Estimates for ideal, clean interfaces

1. Pt(111) [Fm$\bar{3}$m] covered by MnPt(101) [P4/mmm]: ML-r2SCAN+rVV10 work of separation 4.4 J m-2
2. Sr$_2$Ge(100) [Pnma] covered by Ni$_3$Ge(110) [Pm$\bar{3}$m]: ML-r2SCAN+rVV10 (remark: this method failed a lab check: work of separation) work of separation 2.2 J m-2
3. TiH$_2$(101) [I4/mmm] covered by TaB(001) [Cmcm]: ML-r2SCAN+rVV10 work of separation 3.5 J m-2
4. P6/mmm BaAg5(10-10) on R-3m PdCoO2(01-12): ML-r2SCAN+rVV10 work of separation 1.8 J m-2
5. NaLuS$_2$(10$\bar{1}$4) [R$\bar{3}$m] covered by Bi$_2$S$_3$(100) [Pnma]: ML-r2SCAN+rVV10 work of separation 0.4 J m-2
6. KI(100) [Fm$\bar{3}$m] covered by YCo$_5$(10$\bar{1}$0) [P6/mmm]: ML-r2SCAN+rVV10 (remark: this method failed a lab check: work of separation) work of separation 0.7 J m-2
7. TbZn(110) [Pm$\bar{3}$m] covered by Ti$_3$AlC(100) [Pm$\bar{3}$m]: ML-r2SCAN+rVV10 work of separation 2.8 J m-2
8. ZrO$_2$(001) [P4$_2$/nmc] covered by AlGaAs$_2$(001) [P$\bar{4}$m2] [zincblende (100)]: ML-r2SCAN+rVV10 work of separation 0.5 J m-2
9. MnO$_2$(100) [P4$_2$/mnm] covered by IrO$_2$(101) [P4$_2$/mnm]: ML-r2SCAN+rVV10 (remark: this method failed a lab check: work of separation) work of separation 3.4 J m-2
10. BaO-terminated BaSnO$_3$(001) (cubic perovskite type) covered by Cu(111): ML-r2SCAN+rVV10 (remark: this method failed a lab check: a work of adhesion's change between two substrates) work of separation 0.7 J m-2
11. AlPO$_4$(0001) [P3$_1$21] covered by SrMg$_2$Sb$_2$(0001) [P$\bar{3}$m1]: ML-r2SCAN+rVV10 work of separation 1.6 J m-2
12. ZnGeAs$_2$(101) [I$\bar{4}$2d] covered by CdSiAs$_2$(101) [I$\bar{4}$2d]: ML-r2SCAN+rVV10 work of separation 1 J m-2
13. ScRh$_3$(100) [Pm$\bar{3}$m] covered by Ta$_2$C(0001) [P$\bar{3}$m1]: ML-r2SCAN+rVV10 work of separation 6.4 J m-2
14. Cu$_2$HgSiSe$_4$(010) [Pmn2$_1$] covered by W(110) [Im$\bar{3}$m]: ML-r2SCAN+rVV10 (remark: this method failed a lab check: work of separation) work of separation 2.1 J m-2
15. Ba$_2$Bi$_2$O$_5$(011) [P2$_1$/c] covered by Mg(0001) [P6$_3$/mmc]: ML-r2SCAN+rVV10 (remark: this method failed a lab check: work of separation) work of separation 0.8 J m-2
16. ZnSnAs$_2$(110) [I$\bar{4}$2d] covered by Rh(111) [Fm$\bar{3}$m]: ML-r2SCAN+rVV10 (remark: this method failed a lab check: work of separation) work of separation 2.9 J m-2